Surrogate-model predictions

monoclinic ordered Mg$_{0.5}$Cd$_{0.5}$Te (space group Cm) / ML-r²SCAN+rVV10 / F$_{vib}$(600 K) -217 meV per atom
orthorhombic Li$_{21}$HfSb$_7$S$_{30}$ (space group Pmn2$_1$) / ML-r²SCAN / F$_{vib}$(600 K) -113 meV per atom
hexagonal Zr$_5$Ni$_3$ (space group P6$_3$/mcm) / ML-r²SCAN / F$_{vib}$(600 K) -186 meV per atom
rhombohedral Pr$_3$Ga$_4$Tc$_2$Os$_2$Rh (space group R$\bar{3}$m) / ML-r²SCAN / F$_{vib}$(600 K) -187 meV per atom
GeFeNi (space group P21/c) / ML-r²SCAN / F$_{vib}$(600 K) -138 meV per atom
orthorhombic Ra$_2$Sn (space group Pnma) / ML-r²SCAN / F$_{vib}$(600 K) -310 meV per atom
orthorhombic Ba$_2$AcInS$_5$ (space group Cmc2$_1$) / ML-r²SCAN+rVV10 / F$_{vib}$(600 K) -178 meV per atom
cubic ScNi$_7$GeB$_2$N (space group F$\bar{4}$3m) / ML-r²SCAN / F$_{vib}$(600 K) -89 meV per atom